Estimates from a network trained on simulations for materials that may not exist.

Calculations on GaRhCl6 (C2) with ML-r2SCAN+rVV10 yield a predicted energy band gap of 2.22 eV.
With ML-r2SCAN+rVV10, we obtain for KTaSeS (P6_3mc) an ε(0) of 11.7.
Calculations on amorphous Si75Ba16Al9 oxynitride with 8% N with ML-r2SCAN+rVV10 (remark: a learned potential made the glass) yield a formation energy per atom (E_form) of -2.90 eV atom⁻¹.
With ML-r2SCAN+rVV10, we obtain for P-4m2 InGaSb2(100) [zincblende (110)] on C2/c NdB3O6(10-1) (remark: this method failed a lab check) a work per unit area to separate the interface into two free surfaces of 0.35 J m-2.